Output of a DFT surrogate for possibly hypothetical materials (not simulated directly).

With ML-r²SCAN, we obtain for Sr3Al3Fe8Co5 (P4/mmm) a modulus of rigidity (G) of 36.8 GPa.
Calculations on Y11GeW12O48 (P1) with ML-r2SCAN+U yield a modulus of rigidity (G) of 66 GPa.
With ML-r²SCAN, we obtain for YCaAuIn (Amm2) a modulus of rigidity (G) of 23.7 GPa.
With ML-r²SCAN, we obtain for BaGa2Si (Fm-3m) a modulus of rigidity (G) of 23.1 GPa.
With ML-r²SCAN, we obtain for La2Ni3B2Ir3Au2 (P6/mmm) a modulus of rigidity (G) of 71 GPa.
With ML-r2SCAN+rVV10, we obtain for Si3BP5 (C2/m) a modulus of rigidity (G) of 45.7 GPa.
With ML-r²SCAN, we obtain for BeNb7In3Cu2Ir6 (Pmm2) a modulus of rigidity (G) of 81 GPa.
Calculations on Co5Cd4 (Pmm2) with ML-r²SCAN yield a modulus of rigidity (G) of 37.5 GPa.